Surrogate-model predictions

Si on the Hf site beside a Ge atom occupying a Hf site in zircon-type HfSiO4 was studied in ML-predicted HSE06 (remark: shallow levels aren't counted), where its transition level above valence band (+1/0) equals 0.7 eV.